# Estimates from a network trained on simulations for possibly hypothetical materials (not first-principles results)

ML-r2SCAN+rVV10 run on amorphous Co55Al28Si11Ti6 oxide (remark: a learned potential made the glass) finished: formation energy = -2.44 eV atom⁻¹